# Machine-learning estimates for possibly hypothetical materials

We ran ML-r2SCAN with HSE06 band edges on a W5Si3/Si (110) Schottky contact, with interfacial Li (remark: this method failed a lab check) and found that its barrier height Φ_Bn is 0.40 eV. We ran ML-RPBE on the (100) surface of NbAl3 in I4/mmm and found that its ΔE_ads(COOH) at the RPBE level is -1.22 eV.